Estimated by a model fitted to DFT

crystal	functional	remark	work of separation per unit area [J/m^2]
Ru5Si3 (010) [Pbam]/LaRh2 (100) [Fd-3m]	ML-predicted r2SCAN+rVV10	-	3.86
Y2C (0001) [R-3m]/LaGa2 (0001) [P6/mmm]	ML-predicted r2SCAN+rVV10	-	2.63
NdZn (100) [Pm-3m]/TbMg (110) [Pm-3m]	ML-predicted r2SCAN+rVV10	-	1.91
Na (100) [Im-3m]/SrMg (111) [Pm-3m]	ML-predicted r2SCAN+rVV10	-	0.71
P-3m1 Ni2In3(10-10) on Fd-3m HfMo2(110)	ML-predicted r2SCAN+rVV10	-	3.67
Fm-3m NbC(100) on Cmcm FeAl6(001)	ML-predicted r2SCAN+rVV10	-	2.02
LiI (100) [Fm-3m]/MoTe2 (0001) [P6_3/mmc]	ML-predicted r2SCAN+rVV10	-	0.25
ThGe (100) [Fm-3m]/Fe (110) [Im-3m]	ML-predicted r2SCAN+rVV10	-	3.12
LiGa (110) [Fd-3m]/BaGeF6 (01-12) [R-3m]	ML-predicted r2SCAN+rVV10	this method failed a lab check: work of separation	0.84
Fd-3m Gd2Ti2O7(100) on Pa-3 MgTe2(100)	ML-predicted r2SCAN+rVV10	-	0.86
Gd2BiO2 (001) [I4/mmm]/Ta3Al2C (110) [P4_132]	ML-predicted r2SCAN+rVV10	-	2.41
Pmmn Ag3Sn(100) on Pm-3m LaZn(110)	ML-predicted r2SCAN+rVV10	-	1.93
Pm-3m LuMg(110) on P-3m1 AgScSe2(10-14)	ML-predicted r2SCAN+rVV10	this method failed a lab check: work of separation	2.08
Ta (110) [Im-3m]/P2O5 (100) [Pnma]	ML-predicted r2SCAN+rVV10	this method failed a lab check: work of separation	0.69
Im-3m Nb(100) on P63/mmc Zr(10-10)	ML-predicted r2SCAN+rVV10	-	4.02
Ni2In3 (0001) [P-3m1]/PdAs2 (111) [Pa-3]	ML-predicted r2SCAN+rVV10	-	2.22
Fm-3m ScB12(110) on Fm-3m TiC(100)	ML-predicted r2SCAN+rVV10	-	3.71
Ta2C (10-10) [P-3m1]/Pt2Si (101) [I4/mmm]	ML-predicted r2SCAN+rVV10	-	4.47
Ta2Se (001) [P4/nmm]/VN (100) [Fm-3m]	ML-predicted r2SCAN+rVV10	-	0.78
V3Ge (100) [Pm-3n]/Ti5Si4 (101) [P4_12_12]	ML-predicted r2SCAN+rVV10	-	3.92
LaRh (010) [Cmcm]/PtGe2 (010) [Pnnm]	ML-predicted r2SCAN+rVV10	-	2.29
AgInSe2 (110) [I-42d]/InAs (110) [F-43m]	ML-predicted r2SCAN+rVV10	-	1.08
Bi2S3 (100) [Pnma]/CuGaSe2 (101) [I-42d]	ML-predicted r2SCAN+rVV10	-	0.33
CsAu (100) [Pm-3m]/NaBr (110) [Fm-3m]	ML-predicted r2SCAN+rVV10	-	0.39
SrH2 (100) [Pnma]/CdS (10-10) [P6_3mc]	ML-predicted r2SCAN+rVV10	-	0.95
Rh (110) [Fm-3m]/La2Zr2O7 (110) [Fd-3m]	ML-predicted r2SCAN+rVV10	this method failed a lab check: work of separation	1.34
Cu (100) [Fm-3m]/Hf (10-10) [P6_3/mmc]	ML-predicted r2SCAN+rVV10	-	3.74
LaPb3 (100) [Pm-3m]/HfN (100) [Fm-3m]	ML-predicted r2SCAN+rVV10	-	1.51
MgSiN2 (120) [Pna2_1]/GaN (10-10) [P6_3mc]	ML-predicted r2SCAN+rVV10	-	4.01
Nb2GaC (0001) [P6_3/mmc]/RbI (100) [Fm-3m]	ML-predicted r2SCAN+rVV10	this method failed a lab check: work of separation	0.64
HfZrO4 (001) [P2_1] [ferroelectric hafnia (100)]/PbF2 (110) [Fm-3m]	ML-predicted r2SCAN+rVV10	-	0.78
Pt3Ge (101) [I4/mcm]/LiPd (10-10) [P-6m2]	ML-predicted r2SCAN+rVV10	-	3.08